# Predictions of a model fitted to DFT for possibly hypothetical materials

According to ML-DFT-r2SCAN, Au4CuAl5 [P4/mmm] (remark: probably metallic, and in good metals electrons carry most of the heat) has a theoretical minimum κL of 0.669 W/mK.
According to ML-HSE06 + SOC, the junction between Ga0.75In0.25Sb and In0.5Al0.5As0.3125Sb0.6875, pseudomorphic on In0.3125Ga0.6875Sb(001) has an estimated energy gap of In0.5Al0.5As0.3125Sb0.6875 of 0.86 eV.
At the ML-DFT-r2SCAN level, AuPd3Ca2Sb4 [P-4m2] shows an αs (opaque sample) of 41.8 %.
At the ML-DFT-r2SCAN level, LaIrNi [Imma] shows an elastic constant C66 of 35.8 GPa.
According to ML-DFT-r2SCAN, MnPaGe [C2/m] has a magnetic moment per atom of 0.001 μB per atom.
At the ML-DFT-r2SCAN level, BaLaPbVO6 [C2/m] shows a spontaneous magnetization of 0.006 T.
At the ML-DFT-r2SCAN level, WSr2O4S [Pna2_1] shows a largest phonon frequency in the Brillouin zone of 915 1/cm.
According to ML-DFT-r2SCAN, GeMoB2 [Amm2] has an Im ε_inter at ħω = 1.25 eV of 23.2.